Values estimated by a neural network for possibly hypothetical materials:

In₃Ag₂ZrY₃ in P-62m by ML-r2SCAN meta-GGA => single-crystal elastic constant C11 118 GPa
Na₃Cs₂P₃O₁₀ in C2/c by ML-r2SCAN meta-GGA => single-crystal elastic constant C11 63 GPa
CuTi₆DySi₉B₄ in Cm by ML-r2SCAN meta-GGA => single-crystal elastic constant C11 323 GPa
Sc₆Al₂SePt₃ in P3m1 by ML-r2SCAN meta-GGA => single-crystal elastic constant C11 166 GPa
Sc3Tl4Si3Ni2Pd in R3m by ML-r2SCAN meta-GGA => single-crystal elastic constant C11 145 GPa
In₃Ac₅O in I4/mcm by ML-r2SCAN meta-GGA => single-crystal elastic constant C11 71 GPa
RhV₂C in P3m1 by ML-r2SCAN meta-GGA => single-crystal elastic constant C11 460 GPa
Se₄TiAl₃ in P4/mmm by ML-r2SCAN meta-GGA => single-crystal elastic constant C11 142 GPa
B₂Pd₃ in I4/mmm by ML-r2SCAN meta-GGA => single-crystal elastic constant C11 284 GPa
RhMnZr₂ in P4/mmm by ML-r2SCAN meta-GGA => single-crystal elastic constant C11 172 GPa
Al₄ZnIr₅ in P4/mmm by ML-r2SCAN meta-GGA => single-crystal elastic constant C11 423 GPa
CoOs₂Ba in Cmcm by ML-r2SCAN meta-GGA => single-crystal elastic constant C11 184 GPa